Surrogate-model predictions

1. hexagonal La2O3 (P-3m1), Cu-on-La substitution with Ta occupying one La site as its nearest neighbour: estimated HSE06 binding energy of the complex formed via Cu_La(-1) + Ta_La(+2) → Cu_La–Ta_La(+1) 0.74 eV
2. zinc-blende GaAs (F-43m), interstitial K beside Sn at a Ga site: ML-HSE06 neutral binding energy -0.07 eV
3. c-BN, extra Mn atom between lattice sites as a nearest neighbour of the V_N defect: estimated HSE06 fixed-charge binding energy for v_N(+1) + Mn_i(+2) → v_N–Mn_i(+3) 0.45 eV
4. zinc-blende SiGe, one C atom in place of a host Si atom and one N atom in place of a host Si atom side by side, an ordered alloy: surrogate HSE06 association energy for C_Si(0) + N_Si(+1) → C_Si–N_Si(+1) 0.04 eV
5. monoclinic HfO2, single Ca atom replacing Hf with interstitial Ni as its nearest neighbour: surrogate HSE06 binding energy of the pair in charge state +2 1.02 eV
6. 4H-SiC (P63mc), Ti on Si's site next to vanadium (V, which isn't a vacancy) on Si's site: surrogate HSE06 binding energy (positive if they attract) (between neutral defects) 0.21 eV
7. bixbyite In2O3, one S atom in place of a host O atom in the first coordination shell of a single S atom replacing O: surrogate HSE06 defect-pair binding energy for S_O(+2) + S_O(+4) → S_O–S_O(+6) -0.95 eV
8. β-Ga2O3, Ca on Ga's site next to Cu on Ga's site: ML-HSE06 binding energy with the Fermi level at mid-gap -0.07 eV
9. B1 MgO, Lu on Mg's site next to Sb on Mg's site: surrogate HSE06 binding energy for Lu_Mg(+1) + Sb_Mg(+3) → Lu_Mg–Sb_Mg(+4) -1.34 eV
10. cubic Sc2O3 (Ia-3), S_O substitutional defect adjacent to one Al atom in place of a host Sc atom: estimated HSE06 binding energy (Fermi level at the conduction band's bottom) 0.8 eV
11. cubic ZnS, extra Ni atom between lattice sites paired with a single Ga atom replacing Zn at nearest-neighbour distance: estimated HSE06 binding energy (positive if they attract) (between neutral defects) 0.32 eV
12. wurtzite GaN, nearest-neighbour pair of Zn at a site normally held by Ga and Sr occupying one Ga site: ML-HSE06 binding energy associated with Sr_Ga(0) + Zn_Ga(0) → Sr_Ga–Zn_Ga(0) 0.72 eV
13. wurtzite AlN (P63mc), Sn in place of one Al atom paired with interstitial Cr: ML-HSE06 fixed-charge binding energy for Sn_Al(-1) + Cr_i(0) → Sn_Al–Cr_i(-1) 1.02 eV
14. HfZrO4 (Pc), complex of La at a Zr site and a P atom occupying a Hf site, an ordered alloy: ML-predicted HSE06 binding energy associated with La_Zr(0) + P_Hf(+1) → La_Zr–P_Hf(+1) 0.78 eV
15. InGaZnO4 (P2/m), Ca on the Zn sublattice immediately neighbouring Sr occupying one In site, an ordered alloy: ML-HSE06 binding energy (positive if they attract) (Fermi level at the valence band's top) 0.05 eV
16. B3 AlAs, Be at an interstitial site directly beside substitutional Zr on the Al site: ML-estimated HSE06 binding energy for all-neutral constituents 0.58 eV